ML estimates for known or invented materials (not calculations):

MgGaBO4 in Cmcm by ML-r²SCAN -> mean electron mass 0.41 electron masses
TiAl<sub>3</sub> (112) [I4/mmm]/PdSe (001) [P4<sub>2</sub>/mbc] interface by ML-r2SCAN+rVV10 (remark: this method failed a lab check) -> work of separation 2.40 J/m²
two-layer CoSbS<sub>3</sub> slab by ML-r2SCAN+rVV10 (remark: this method failed a lab check) -> work of separation 0.412 J/m²
Mg2CaGa2As4 in C2/m by ML-r2SCAN+rVV10 -> predicted band gap 0.26 eV
amorphous Ga20Ge8Se72 by ML-r2SCAN+D3 (remark: a learned potential made the glass) -> predicted gap without tail states 1.47 eV
SrSnO3/La0.5Y0.5LuO3 on LaInO3(001) by an ML model of a dielectric-dependent hybrid + SOC (remark: this method failed a lab check) -> hole barrier from the first layer into the second -1.04 eV
NaTmGe in Pnma, substitutional boron on the germanium site (BGe), in the growth that favours it most by ML-r2SCAN with HSE06 band edges (remark: further charges may be stable) -> formation energy with Fermi level in mid gap 1.96 eV
Mo<sub>2</sub>N (001) [I4<sub>1</sub>/amd]/TeO<sub>2</sub> (101) [P4<sub>1</sub>2<sub>1</sub>2] stack by ML-r2SCAN+rVV10 with HSE06 band edges (remark: this method failed a lab check) -> electron barrier 1.55 eV
Pd<sub>2</sub>ScMg<sub>4</sub> in C2/m by ML-r²SCAN -> shear modulus 26.3 GPa
MgTc<sub>2</sub>GeS<sub>2</sub>O<sub>16</sub> in C2/c by ML-r2SCAN+rVV10 -> energy of formation -1.65 eV per atom
Sr<sub>7</sub>Hf(BO<sub>3</sub>)<sub>6</sub> in R-3 by ML-r²SCAN -> mean linear thermal expansion at 300 K 10.1 ppm/K
Ti2W3Si4 in Pmmm by ML-r²SCAN -> plasma frequency 3.68 eV
amorphous Co83P11La6 by ML-r²SCAN (remark: a learned potential made the glass; the modulus is about 15% above a fully relaxed glass's) -> Young's modulus 130 GPa
CuZn<sub>2</sub>GaSe<sub>4</sub> in I-42m, (211) face by ML-r²SCAN -> surface energy 0.54 J/m²
Sr4Al(CN2)N3 in P21/c, (100) surface, from the bulk band edges by ML-HSE06 -> ionization potential 3.71 eV
PtSn<sub>3</sub>O<sub>5</sub> in Pc, (010) face by ML-r2SCAN+rVV10 -> work function 4.71 eV
crystalline MoWC<sub>2</sub> on top of amorphous SiO<sub>2</sub> by ML-r²SCAN (remark: a learned potential made the glass) -> unrelaxed work of separation 0.56 J/m²
LiAs<sub>2</sub>Al in I4/mmm, (112) face by ML-RPBE -> adsorption energy of O by RPBE -0.34 eV
Al2CO in Pmma, (010) surface by ML-r²SCAN -> surface energy 1.58 J/m²
TaNb<sub>7</sub> in Fm-3m by ML-r²SCAN -> shear modulus 28.7 GPa
CsTi<sub>4</sub>C<sub>5</sub> in R-3m by ML-r2SCAN+rVV10 -> shear modulus 77 GPa
Al<sub>36</sub>(CN)N<sub>35</sub> in Cm by ML-r²SCAN -> predicted band gap 2.29 eV
BiRhP in Pnma by ML-r²SCAN (remark: without LO-TO splitting) -> top optical phonon 385 cm⁻¹
Y<sub>7</sub>Te in Cmcm by ML-r²SCAN -> bulk modulus 45.4 GPa
SrSn<sub>0.5</sub>Ti<sub>0.5</sub>O<sub>3</sub>/KTa<sub>0.75</sub>Nb<sub>0.25</sub>O<sub>3</sub> heterostructure (substrate: Sr<sub>0.5</sub>Ca<sub>0.5</sub>SnO<sub>3</sub>(001)) by an ML model of a dielectric-dependent hybrid + SOC (remark: this method failed a lab check) -> hole barrier from the first layer into the second -0.23 eV
amorphous Se69Y31 oxide by ML-r²SCAN (remark: a learned potential made the glass) -> formation energy -2.10 eV/atom
Cs2Ge2Se5 in Pmc21 by ML-r²SCAN -> electronic permittivity by r2SCAN 4.58
NbAl3 on ZnS(110) by ML-r2SCAN with HSE06 band edges (remark: this method failed a lab check) -> electron barrier 1.09 eV
Tl3VO4 in I-43m, (100) surface, from the bulk band edges by ML-HSE06 -> ionization potential 6.14 eV
Cu<sub>3</sub>Au (111)/h-BN monolayer junction by ML-r2SCAN+rVV10 -> unrelaxed work of separation 0.41 J/m²
BiF<sub>3</sub> (101) [Pnma] with a CaGeN<sub>2</sub> (110) [I-42d] overlayer by ML-r2SCAN+rVV10 with HSE06 band edges -> valence offset (film less substrate) 3.05 eV
PdTe (10-10) [P6<sub>3</sub>/mmc]/TiS<sub>3</sub> (001) [P2<sub>1</sub>/m] stack by ML-r2SCAN+rVV10 with HSE06 band edges (remark: this method failed a lab check) -> electron barrier 0.37 eV